## SrMnFe(PO4)2 (space group P-1)
ML-r2SCAN+U results
remark: without LO-TO splitting
highest Γ-point phonon frequency: 1128 cm⁻¹

## LiMn2Cr3O8 (space group R3m)
ML-r2SCAN+U results
remark: without LO-TO splitting
highest Γ-point phonon frequency: 684 cm⁻¹

## Sr2Si5O12 (space group P-3m1)
ML-DFT-r2SCAN results
remark: without LO-TO splitting
highest Γ-point phonon frequency: 1105 cm⁻¹

## SiC2F8 (space group P4/mbm)
ML-DFT-r2SCAN results
remark: without LO-TO splitting
highest Γ-point phonon frequency: 1381 cm⁻¹

## MgPtMoO6 (space group Pna21)
ML-DFT-r2SCAN results
remark: without LO-TO splitting
highest Γ-point phonon frequency: 847 cm⁻¹

## YScPbO6 (space group P-1)
ML-DFT-r2SCAN results
remark: without LO-TO splitting
highest Γ-point phonon frequency: 765 cm⁻¹

## Ca3TeSe2 (space group P-3m1)
ML-r2SCAN+rVV10 results
remark: without LO-TO splitting
highest Γ-point phonon frequency: 247 cm⁻¹

## GdLaO3 (space group Pnma)
ML-DFT-r2SCAN results
remark: without LO-TO splitting
highest Γ-point phonon frequency: 590 cm⁻¹

## TaMoO4 (space group I41md)
ML-r2SCAN+U results
remark: without LO-TO splitting
highest Γ-point phonon frequency: 834 cm⁻¹

## TlPuVO6 (space group C2)
ML-DFT-r2SCAN results
remark: without LO-TO splitting
highest Γ-point phonon frequency: 845 cm⁻¹

## FeSn4P4 (space group P1)
ML-DFT-r2SCAN results
remark: without LO-TO splitting
highest Γ-point phonon frequency: 354 cm⁻¹

## PrCu2P2 (space group P4/nmm)
ML-DFT-r2SCAN results
remark: without LO-TO splitting
highest Γ-point phonon frequency: 336 cm⁻¹

## MnS2O8 (space group P-3)
ML-r2SCAN+U+rVV10 results
remark: without LO-TO splitting
highest Γ-point phonon frequency: 1309 cm⁻¹

## Ag2PrInO4 (space group P-1)
ML-DFT-r2SCAN results
remark: without LO-TO splitting
highest Γ-point phonon frequency: 608 cm⁻¹

## Cs2KAsF6 (space group Fm-3m)
ML-DFT-r2SCAN results
remark: without LO-TO splitting
highest Γ-point phonon frequency: 472 cm⁻¹

## Zr5Al4GeTe3 (space group Pm)
ML-DFT-r2SCAN results
remark: without LO-TO splitting
highest Γ-point phonon frequency: 348 cm⁻¹